# A fitted model's guesses for known or invented materials (not simulated directly)

an ML model of the study of adsorption in HSE06+D4 (starting from r2SCAN's structures) gives a (0001) slab of MoGaGe in P3_212 an adsorption energy of CO by HSE06+D4 of -2.29 eV.
ML-r2SCAN+rVV10 predicts that Fm-3m Rh2P(111) on Pnnm InS(010) (remark: this method failed a lab check) has a work of separation of 1.69 J/m².
ML-r²SCAN gives HfTiCoRh in F-43m a formation energy of -0.58 eV per atom.
ML-r2SCAN+rVV10 predicts that SrZnGeSe4 in Ama2 (at 300 K) has an isotopically pure lattice thermal conductivity of 1.86 W/(m K).
ML-r2SCAN+rVV10 with HSE06 band edges gives the NaF(001) (rock salt type)–Ru(0001) interface an electron barrier of 4.35 eV.
ML-r2SCANh gives NaTl3Mo2O8 in P-3m1 a formation energy of -1.79 eV per atom.
ML-r2SCAN+rVV10 with HSE06 band edges gives monolayer HfS2 contacted by Au(110) (remark: this method failed a lab check) an electron barrier of 0.29 eV.
ML-r²SCAN predicts that Ni-Si-B glass (31 at.% Si and 3 at.% B, balance Ni) (remark: a learned potential made the glass) has a formation energy of -0.38 eV/atom.
ML-r²SCAN gives Ba3Ga2O4 in P4_2mc a predicted band gap of 0.00 eV.
ML-r2SCAN with HSE06's shift gives melt-quenched amorphous MgO-doped HfO2 (24 mol% MgO) (remark: a learned potential made the glass; this method failed a lab check) a predicted Tauc gap of 5.56 eV.
ML-r2SCAN+D4 predicts that AgBiS2 in P63mc has a bulk modulus of 63 GPa.
ML-r2SCAN+rVV10 predicts that Sr2Bi2O2S3 in C2/m has a shear modulus of 26.7 GPa.
ML-HSE06+SOC predicts that the junction between Ga0.9375In0.0625As and AlP0.5625As0.4375 (substrate: Al0.5625Ga0.4375P(001)) (remark: this method failed a lab check) has a hole barrier from the first layer into the second of 1.01 eV.
ML-r2SCAN+rVV10 predicts that a tetragonal BaTiO3(110)/orthorhombic ScAlO3(110) junction (remark: this method failed a lab check) has a work of separation of 2.36 J/m².
ML-r²SCAN predicts that Lu2Se2S in Immm has an electronic permittivity by r2SCAN of 6.53.
ML-r²SCAN gives Tl2WO6 in Aea2 a bulk modulus of 114 GPa.
ML-r2SCAN+rVV10 with HSE06 band edges predicts that the body-centered cubic Ta(100)/orthorhombic CaSnO3(001) contact (remark: this method failed a lab check) has an electron barrier of 0.17 eV.
ML-r2SCAN+rVV10 predicts that a cubic ZnGa2O4(100)/trigonal ZrTe2(0001) junction (remark: this method failed a lab check) has a work of separation of 0.54 J/m².
ML-r2SCAN+rVV10 gives amorphous Zn59W21In20 oxide (remark: a learned potential made the glass) a formation energy of -1.83 eV/atom.
ML-r²SCAN gives amorphous silicon lanthanum titanium oxide (La/(Si+La+Ti) = 0.27, Ti/(Si+La+Ti) = 0.14) (remark: a learned potential made the glass) a predicted gap with tail states of 3.50 eV.
ML-r²SCAN gives Sr2Ca6Cd3HgF24 in C2 a hole mass of 11.5 m_e.
ML-r²SCAN predicts that Rh4Cu3Zn2 in P-3m1 has a plasma frequency of 4.99 eV.
ML-r2SCAN with HSE06's shift gives amorphous Ta52Ti37Nb11 oxide (remark: a learned potential made the glass; this method failed a lab check) a predicted Tauc gap of 4.26 eV.
ML-r2SCAN with HSE06 band edges gives Pd_As in Sr2Zn2As3 in C2/m (remark: further charges may be stable) a transition level above valence band (+1/0) of 0.19 eV.
ML-GW (G0W0 from r2SCAN) predicts that Co2RuC6 in R-3m has a predicted band gap of 0.46 eV.
ML-r2SCAN+rVV10 predicts that the B-terminated TaB2(0001) (aluminium diboride type)–W(110) interface (remark: this method failed a lab check) has a work of separation of 5.20 J/m².
ML-r2SCAN+U gives a (010) slab of CoVO4 in P2_1/c a surface energy of 0.76 J/m².
ML-r²SCAN gives KSr2Ca2Al4Zn2As6 in P-3m1 a shear modulus of 31.6 GPa.
ML-r2SCAN+rVV10 with HSE06 band edges predicts that the LaScO3(100) (orthorhombic perovskite type)–Cu3Au(111) interface has an electron barrier of 2.62 eV.
an ML model of the study of adsorption in HSE06+D4 (starting from r2SCAN+rVV10's structures) predicts that a (100) slab of Ag2BiSnSe4 in I-4 has an adsorption energy of S by HSE06+D4 of -0.09 eV.
ML-r2SCAN+rVV10 predicts that amorphous Se-Ga-Ge (32 at.% Ga and 18 at.% Ge, balance Se) (remark: a learned potential made the glass) has a Young's modulus of 42.5 GPa.
ML-r2SCAN+rVV10 with HSE06 band edges gives Cl_S in BaB2S4 in Cccm (in the growth that favours it most) (remark: further charges may be stable) a formation energy with Fermi level in mid gap of 1.61 eV.